Estimates, from a fitted model

ML-estimated volume per atom (Cu2Na2Se3O12): 13.58 Å³ per atom
ML-estimated volume per atom (InH12Cl3O6 (No. 14)): 11.17 Å³ per atom